## CdS(000-1) contacted by VH$_{2}$
ML-r²SCAN with HSE06 band edges results
remark: this method failed a lab check
n-SBH: 0.23 eV